Estimated by a model fitted to DFT

* TiO(20-1) [C2/m]/SnF3(100) [Fm-3m]: ML-estimated r²SCAN+rVV10 (remark: this method failed a lab check: work of separation) work of separation (WoS) 2.22 J/m^2
* Pt(001) in contact with B-terminated Mo2B(001) (CuAl2 structure): ML-estimated r²SCAN+rVV10 (remark: this method has passed no lab check, and failed one on pairs that react) interfacial cleavage energy 4.97 J/m^2
* V(100) [Im-3m]/SrZn2As2(10-11) [P-3m1]: ML-estimated r²SCAN+rVV10 (remark: this method failed a lab check: work of separation) work of separation (WoS) 2.28 J/m^2
* PtTe2(0001) [P-3m1]/SrAu2O4(100) [I41/a]: ML-estimated r²SCAN+rVV10 (remark: this method failed a lab check: work of separation) work of separation (WoS) 1.19 J/m^2